Predictions of a model fitted to DFT for materials that may not exist.

Calculations on In in Cu at 450 K with ML-DFT (r2SCAN) yield a grain boundary segregation free energy of -0.57 eV.
With ML-DFT (r2SCAN), we obtain for Sc2NiIn in P4/mmm a predicted band gap Eg of 0.00 eV.
With ML-r2SCAN, quasi-harmonic to first order, we obtain for Mg₂SbSe in No. 166 an αV/3 at 300 K (r2SCAN) of 18.6 ×10⁻⁶ K⁻¹.
Calculations on amorphous Al81Ta19 oxide with ML-DFT (r2SCAN) (remark: a learned potential made the glass) yield a static relative permittivity εr of 10.4.
With ML-DFT (r2SCAN), we obtain for Mn2Cu2Sn3 in Pnma a modulus of rigidity of 39.6 GPa.
With ML-HSE06 + SOC, we obtain for the In₀.₂₅Ga₀.₇₅As₀.₂₅Sb₀.₇₅/In₀.₇₅Al₀.₂₅P heterojunction, strained to GaSb (001) (remark: this method failed a lab check) a valence band offset of In₀.₂₅Ga₀.₇₅As₀.₂₅Sb₀.₇₅ with respect to In₀.₇₅Al₀.₂₅P of 0.77 eV.
Calculations on KZnPdNF12 in C2/m with ML-DD-RSH-CAM with spin-orbit coupling yield a predicted band gap Eg of 7.67 eV.
Calculations on Sr2Mn3NiBi6O18 in Cc with ML-r2SCAN+U (remark: without LO-TO splitting) yield a highest optical phonon frequency at Γ of 682 1/cm.